Learned estimates of DFT results (not simulated directly).

We ran ML-HSE06 with spin–orbit coupling on AlSb/GaP0.25As0.75, pseudomorphic on GaSb(001) (remark: this method failed a lab check) and found that its conduction band offset of GaAs0.75P0.25 with respect to AlSb is -1.07 eV.

When Al0.5625In0.4375As/Al0.875In0.125As, pseudomorphic on GaAs(001) is calculated with ML-HSE06 with spin–orbit coupling (remark: this method failed a lab check), the conduction band offset of In0.125Al0.875As with respect to In0.4375Al0.5625As is -0.04 eV.